These notes report only estimates from a machine-learned model of what the named methods would give, not calculations or measurements. Some random noise has been added.

Within ML-estimated r²SCAN, the interfacial dopant segregation energy for the Hf<sub>5</sub>Ga<sub>3</sub> (relaxed from COD 1523286)/SiGe(110) interface with the P-on-Si substitution (remark: an idealized interface) comes to -1.1 eV.
The total neutral-cluster binding energy obtained with ML-estimated HSE06 for a cluster of two Si and two Se substituted next to a vacancy in α-germanium is about 4.05 eV.
Checked the ML-estimated r²SCAN interface segregation energy (referenced to the dopant inside the semiconductor, negative if the best interface site attracts it) for S occupying one Si site where Cr meets Si(100) (remark: an idealized interface) and got -2.13 eV.
In this work, the binding energy (positive if they attract) (between neutral defects) for a substitutional Ba impurity at the Ge site complexed with a substitutional Mn impurity at the Si site in zinc blende SiGe (ordered alloy structure) at the ML-estimated HSE06 level is 2.1 eV.
System: an extra Pd atom between lattice sites in the interfacial region of La<sub>2</sub>O<sub>3</sub>/Si(100) (remark: an idealized interface; a learned potential made the glass); functional: ML-estimated r²SCAN; interface segregation energy: about -0.6 eV.
For the binding energy for neutral defects (positive if bound) of the complex formed by Hf at an interstitial site and a substitutional Si impurity at the La site in hexagonal lanthanum(III) oxide (P-3m1, no. 164), ML-estimated HSE06 yields 1.7 eV.
The ML-estimated r²SCAN result for the work of adhesion (energy per area to part the interface into relaxed surfaces, leaving the impurity where the energy is lower) of an overlayer of Cu(111) on In<sub>2</sub>O<sub>3</sub>(01-12) (corundum type) with Cl impurities at 2.4e14 cm⁻² at the buried interface (remark: not checked against measurements) is about 0.3 J/m^2.
In this work, the interfacial segregation energy (energy at the preferred interface site, taking the semiconductor interior as zero) for Sb at a site normally held by Si sitting between the Pt<sub>3</sub>Ga film and the Si(100) surface (remark: an idealized interface) at the ML-estimated r²SCAN level is about -1.1 eV.
[ML-estimated r²SCAN] The work of adhesion (energy per area to part the interface into relaxed surfaces, leaving the impurity where the energy is lower) for an interface holding 9.5e14 atoms/cm² of Cl between TiN(001) and CrB-type VB(111) (remark: not checked against measurements) is 0.4 J/m^2.
We report the ML-estimated r²SCAN segregation energy per dopant atom for a single Co interstitial at the junction of Y<sub>5</sub>Sn<sub>3</sub> and Si(100) (remark: an idealized interface) as -2.0 eV.
Applied to a missing N atom next to Mo incorporated on the B sublattice (V<sub>N</sub>–Mo<sub>B</sub>) in hexagonal boron nitride, ML-estimated HSE06 gives the complex binding energy (neutral pair from neutral constituents, > 0 is attractive) as 3.78 eV.
Result for the SeBe3V cluster in Si, ML-estimated HSE06 level, full dissociation energy (cost of separating the cluster into a vacancy and individual dopants, all neutral): 7.1 eV.
We report the ML-estimated HSE06 pair binding energy (energy cost of separating the pair) for neutral defects for an interstitial vanadium atom next to the sulfur self-interstitial in 2H-MoS$_2$ as about 1.4 eV.
Within ML-estimated r²SCAN, the dopant segregation energy (positive if the dopant prefers the semiconductor interior to every interface site) for P on the Si sublattice at the interface that Si(100) forms with LaPd<sub>3</sub> (relaxed from COD 1523422) (remark: an idealized interface) comes to -1.07 eV.
The ML-estimated r²SCAN value of the solute segregation energy (energy with the dopant at its preferred interface site less that with it in the semiconductor) for the Mo_i defect at the interface of Yb on SiGe(110) (remark: an idealized interface) is -2.4 eV.
